A fitted model's guesses (not calculations).

[ML-r²SCAN+U] InNdSrO4 (I4mm, no. 107) (remark: 4f levels left out): estimated least direct gap = 3.70 eV
[ML-hybrid DFT (HSE06)] Mn2InNi4O10 (P21): estimated least direct gap = 1.79 eV
[ML-r²SCAN+U+rVV10] V2BaF12 (P2_1, no. 4): estimated least direct gap = 3.43 eV
[ML-hybrid DFT (HSE06)] Al2GaScO6 (R3, no. 146): estimated least direct gap = 6.67 eV
[ML-DFT (r2SCAN)] Ga2CaAs2 (R-3m, no. 166): estimated least direct gap = 0.35 eV
[ML-r²SCAN+U] Ni3P2O8 (P2_1/c, no. 14): estimated least direct gap = 3.91 eV
[ML-hybrid DFT (HSE06)] NpFr3F6 (C2/m, no. 12): estimated least direct gap = 2.09 eV
[ML-hybrid DFT (HSE06)] Tl2GaF9 (C2221): estimated least direct gap = 3.94 eV
[ML-r²SCAN+U] RuCrNd2O6 (P2_1/c, no. 14) (remark: 4f levels left out): estimated least direct gap = 0.63 eV
[ML-r²SCAN+U] Y2MnO8In (I-4m2, no. 119): estimated least direct gap = 1.35 eV
[ML-hybrid DFT (HSE06)] WAl2FeO8 (Cmmm, no. 65): estimated least direct gap = 2.07 eV
[ML-hybrid DFT (HSE06)] BiYS3 (P2_1/c, no. 14): estimated least direct gap = 2.46 eV